RuAl(100) on top of Y2SiO5(10-1) was studied in ML-r2SCAN+rVV10 with HSE06 band edges (remark: this method failed a lab check), where its ΦBn equals 2.37 eV.